Properties predicted by machine learning (not first-principles results).

Formula & Space group & Functional & Result \\
\hline
rhombohedral Pd4Pb3Au4 & No. 166 & ML-r²SCAN & plasma frequency 4.8 eV \\
monoclinic Y4Sc5Fe14Ir14Pd14Pt7 & No. 8 & ML-r²SCAN & plasma frequency 2.5 eV \\
rhombohedral Ba6IrHfCu2 & No. 146 & ML-r²SCAN & plasma frequency 1.6 eV \\
Sc6PtAl5 & Cmmm & ML-r²SCAN & plasma frequency 2.7 eV \\
monoclinic Sr2Co2Si2C & No. 12 & ML-r²SCAN & plasma frequency 2.7 eV \\
orthorhombic Sr2Ca2Ga3Co & No. 25 & ML-r²SCAN & plasma frequency 2.2 eV \\
hexagonal Y2MgC & No. 194 & ML-r²SCAN & plasma frequency 2.6 eV \\
BaNiY2N4 & Cmcm & ML-r²SCAN & plasma frequency 1.8 eV \\
tetragonal La2NiRh3Ga4 & No. 115 & ML-r²SCAN & plasma frequency 3.9 eV \\
rhombohedral Si3MoIr2Pt5 & No. 167 & ML-r²SCAN & plasma frequency 3.3 eV \\
cubic PaRu2 & No. 227 & ML-r²SCAN & plasma frequency 3.3 eV \\
monoclinic Ca2Pt4AlGe3 & No. 6 & ML-r²SCAN & plasma frequency 4.4 eV \\
hexagonal ScHf4C3 & No. 194 & ML-r²SCAN & plasma energy in r2SCAN 2.7 eV \\
hexagonal Pd3InAu3 & No. 176 & ML-r²SCAN & plasma frequency 5.1 eV \\
tetragonal Sc3NbPt4 & No. 123 & ML-r²SCAN & plasma frequency 5.6 eV \\
monoclinic Pu6NpS2I3 & No. 12 & ML-r²SCAN+rVV10 & plasma frequency 0.9 eV \\
cubic ErRhZnGa & No. 216 & ML-r²SCAN & plasma frequency 5.4 eV \\
Ca3Pt2Zn2As4 & P-3m1 & ML-r²SCAN & plasma frequency 3.8 eV \\
tetragonal Sr2Y2Ni12C & No. 122 & ML-r²SCAN & plasma frequency 2.1 eV \\
Mg3RhBi & P21/m & ML-r²SCAN & plasma frequency 3.6 eV \\
orthorhombic SmLaMg4 & No. 44 & ML-r²SCAN & plasma frequency 2.8 eV \\
monoclinic Y4W2Si3C3 & No. 15 & ML-r²SCAN & plasma frequency 2.0 eV \\
ZnNiPt2 & I4/mmm & ML-r²SCAN & plasma frequency 5.8 eV \\
monoclinic LaFeZn2Ga4 & No. 6 & ML-r²SCAN & plasma frequency 2.5 eV \\